Surrogate-model predictions

HfO2 (Pca21, no. 29), As-Cr pair (As_Hf–Cr_i) | estimated DFT-HSE06 (remark: shallow levels aren't counted) | (+4/+3) transition level above the valence band 1.81 eV